* hexagonal Ti₅CuBi₃(101̄0) slab (No. 193): ML-r2SCAN+rVV10 workfunction 4.24 eV
* monoclinic Pd₃Ga(2 0 1̄) slab (No. 12): ML-r2SCAN workfunction 4.79 eV
* AgCuSe (C2/m), (11-1) surface: ML-r2SCAN workfunction 4.85 eV
* orthorhombic Ti₅Pd(1 1 1) slab (No. 65): ML-r2SCAN+rVV10 workfunction 3.70 eV
* Sc2Sn (I4/mmm), (301) surface: ML-r2SCAN workfunction 3.77 eV
* monoclinic SnNbSe₄(1 0 1̄) slab (No. 12): ML-r2SCAN+rVV10 workfunction 5.18 eV
* rhombohedral Ca₅Pu₃N₈(202̄5) slab (No. 166): ML-r2SCAN workfunction 2.63 eV
* orthorhombic LaSm₂Co(0 1 3) slab (No. 62): ML-r2SCAN workfunction 2.93 eV
* tetragonal Au₅Zn₄Ge(0 0 1) slab (No. 123): ML-r2SCAN workfunction 4.66 eV
* orthorhombic Ta₂CoB₄PdRu₂(0 1 1) slab (No. 71): ML-r2SCAN workfunction 4.61 eV
* tetragonal RhGaAl₂(0 0 1) slab (No. 123): ML-r2SCAN workfunction 4.34 eV
* tetragonal RuIr₂O₇(1 1 3) slab (No. 131): ML-r2SCAN+rVV10 workfunction 6.21 eV
* Y2Ru2Bi (Immm), (112) surface: ML-r2SCAN workfunction 3.65 eV
* monoclinic RbScGa₂(1 0 0) slab (No. 14): ML-r2SCAN+rVV10 workfunction 2.06 eV
* Ti6Si2Ge (Cmm2), (010) surface: ML-r2SCAN+rVV10 workfunction 3.76 eV
* orthorhombic Ba₂AgS(1 0 1) slab (No. 63): ML-r2SCAN workfunction 2.13 eV